Approximate values from a learned model for real and hypothetical materials

ML-r2SCAN+U and HSE06 run on rhombohedral scandium borate (space group R-3c) finished: ionic permittivity = 9